Learned estimates of DFT results for real and hypothetical materials (not calculations).

Calculations on DyAl3H12C11 (P-6m2) with ML-r²SCAN+rVV10 yield a mean lattice thermal conductivity with one isotope of each element at 300 K by the Boltzmann equation in r2SCAN of 7 W/(m K).

Calculations on CdGa18P18S (R3) (at 300 K) with ML-r²SCAN+rVV10 yield an isotopically pure lattice thermal conductivity of 34 W/(m K).

Calculations on Ba3Cu2O5 (Immm) (calculated at 300 K) with ML-r2SCAN yield an isotopically pure lattice thermal conductivity of 5 W/(m K).

With ML-r2SCAN, we obtain for BiScO3 (Pnma) a mean lattice thermal conductivity with one isotope of each element at 300 K by the Boltzmann equation in r2SCAN of 3.1 W/(m K).

Calculations on LiBa3Ti5Ta3O21 (Cmc21) with ML-r2SCAN yield a mean lattice thermal conductivity with one isotope of each element at 300 K by the Boltzmann equation in r2SCAN of 2.0 W/(m K).

With ML-r²SCAN+rVV10, we obtain for NiGeSe3 (C2/m) (calculated at 300 K) an isotopically pure lattice thermal conductivity of 9 W/(m K).

Calculations on K4CuIn5Se10 (Cc) (temperature: 300) with ML-r²SCAN+rVV10 yield a mean lattice thermal conductivity with one isotope of each element at 300 K by the Boltzmann equation in r2SCAN of 0.4 W/(m K).

With ML-r2SCAN, we obtain for BaPdV2O8 (P-3) (calculated at 300 K) an isotopically pure lattice thermal conductivity of 2.5 W/(m K).